Estimates, from a fitted model

# ML-estimated elastic stiffness constant C12 [GPa]; ML-estimated Debye temperature [K]
Ga13 Rb1, 31.1 260
H4 O4 P1 Tc1, 20.2 330
Ga3 Yb1, 31.5 260
La3Sr4Ni2N7, 64 320
Eu1 Ge2, 39.0 240
Co1 Cu2, 117 370
Br3 Sc1, 9.3 170
CeBe, 25.2 260
Fe1 Mn1 Si1, 95 540
RbCl0.06Br0.94, 5.4 140
V1 W1 Zr1, 137 280
Ni0.1Au0.9, 146 170
B10 S29 Si4 Tb3, 27.6 310
Ag1 Bi1 Cl6 Rb2, 20.9 160
(NH4)2PtI6, 10.4 140
Cr0.9Pt0.1, 97 480